# Properties predicted by machine learning for materials that may not exist (not calculations)

With an ML model of the study of adsorption in HSE06 (starting from r²SCAN's structures), we obtain for the (11-21) surface of Nb2B (P-3m1) an E_ads(H) from HSE06 of -1.40 eV. Calculations on a (010) slab of LuAl2 (Cmmm, #65) with ML-BEEF-vdW, on RPBE's structures yield a BEEF-vdW hydrogen adsorption energy E_ads of -0.26 eV. With ML-DFT-r2SCAN, we obtain for a (011) slab of Gd3ScO (Pnma, #62) a meta-GGA (r2SCAN) adsorption energy for *O of -3.83 eV. With ML-RPBE, we obtain for a (011) slab of Cu3InO3 (P2/c, #13) an E_ads(H) from RPBE of 0.02 eV. With ML-DFT-r2SCAN, we obtain for the (114) surface of CoRh7 (I4/mmm) a meta-GGA (r2SCAN) adsorption energy for *O of 0.08 eV. With ML-RPBE, we obtain for a (102) slab of RuIrO3 (Pm, #6) an E_ads(C) from RPBE of 2.19 eV. Calculations on a (110) slab of HfPt6Sn (P4/mmm, #123) with ML-RPBE yield an E_ads(S) from RPBE of -1.58 eV. With an ML model of the study of adsorption in HSE06 (starting from r²SCAN's structures), we obtain for a (110) slab of PdRh2Sb (Fm-3m, #225) an E_ads(H) from HSE06 of -0.77 eV. With an ML model of the study of adsorption in HSE06 (starting from r²SCAN's structures), we obtain for the (10-10) surface of Sr2Hf7O16 (R-3) an E_ads(H) from HSE06 of 0.59 eV. Calculations on a (111) slab of HfPt (Cmcm, #63) with an ML model of the study of adsorption in HSE06 (starting from r²SCAN's structures) yield an E_ads of OH (HSE06) of -1.79 eV. With an ML model of the study of adsorption in HSE06 (starting from r²SCAN+rVV10's structures), we obtain for a (11-20) slab of Hf5BN3 (P3m1, #156) an E_ads(H) from HSE06 of -1.41 eV. Calculations on a (11-21) slab of Y2Ir9Si6 (P6/mmm, #191) with ML-RPBE yield an OH adsorption energy using the revised PBE functional of Hammer, Hansen and Nørskov of -0.77 eV. With ML-RPBE, we obtain for a (10-11) slab of BaSrPtGa (R3m, #160) a CO adsorption energy using the revised PBE functional of Hammer, Hansen and Nørskov of -0.98 eV. With ML-DFT-r2SCAN, we obtain for a (001) slab of Cr2Mo3H3N8 (P4/nmm, #129) a meta-GGA (r2SCAN) adsorption energy for *H of -0.36 eV. Calculations on the (010) surface of Nd2VCrO8 (Pmn21) with ML-RPBE yield an E_ads(S) from RPBE of 0.74 eV. With ML-RPBE, we obtain for a (010) slab of La2IrSn (Cmcm, #63) an E_ads(S) from RPBE of -2.30 eV. With ML-RPBE, we obtain for a (01-12) slab of CoNi4H (R-3m, #166) an E_ads(H) from RPBE of -0.41 eV. Calculations on a (101) slab of PuAl4 (Imma, #74) with ML-RPBE yield an E_ads(H) from RPBE of -0.34 eV. With ML-RPBE, we obtain for the (11-20) surface of Bi2Te5P2Ir2Pt4 (P-6m2) an E_ads(O) from RPBE of 0.70 eV. Calculations on a (100) slab of SrCa7Sn2As8 (P-43n, #218) with ML-RPBE yield an E_ads(N) from RPBE of 0.91 eV. Calculations on the (010) surface of Pd9Au2Zn2InSb2 (Cmmm) with an ML model of the study of adsorption in HSE06+D4 (starting from r²SCAN's structures) yield a ΔE_ads of H (HSE06-D4) of -0.14 eV. With ML-RPBE, we obtain for a (102) slab of Pd6NiN (I4_1/amd, #141) an OH adsorption energy using the revised PBE functional of Hammer, Hansen and Nørskov of 0.30 eV. Calculations on a (02-21) slab of Sr3Ga2As2N22 (R3, #146) with ML-RPBE yield an E_ads(N) from RPBE of 1.90 eV. With ML-RPBE, we obtain for a (11-20) slab of B2Al (P-3m1, #164) an E_ads(H) from RPBE of -0.45 eV. With an ML model of the study of adsorption in HSE06+D4 (starting from r²SCAN's structures), we obtain for the (100) surface of Mg2PdSn2 (C2/m) a ΔE_ads of O (HSE06-D4) of -0.72 eV. Calculations on a (114) slab of Ba4Ca5 (I4/mmm, #139) with an ML model of the study of adsorption in HSE06 (starting from r²SCAN's structures) yield an E_ads(S) from HSE06 of -3.32 eV. Calculations on a (100) slab of Y5C3P (Cm, #8) with ML-RPBE yield an OH adsorption energy using the revised PBE functional of Hammer, Hansen and Nørskov of -2.12 eV. Calculations on the (101) surface of IrInSn (P4/nmm) with an ML model of the study of adsorption in HSE06+D4 (starting from r²SCAN's structures) yield an energy of adsorption of H2O from the D4-corrected HSE06 hybrid functional of -0.52 eV. With ML-RPBE, we obtain for a (0001) slab of GaInSn2 (P6/mmm, #191) a CO adsorption energy using the revised PBE functional of Hammer, Hansen and Nørskov of 0.07 eV. With ML-RPBE, we obtain for a (001) slab of Bi14WO24 (I4/m, #87) an E_ads(Cl) from RPBE of 0.45 eV. Calculations on a (0001) slab of Zn2As (P-3m1, #164) with ML-DFT-r2SCAN yield a ΔE_CH3* (r2SCAN) of 0.78 eV. With ML-RPBE, we obtain for a (013) slab of LaY2Ga5Si4Ni2 (Pm, #6) an E_ads(N) from RPBE of -0.51 eV.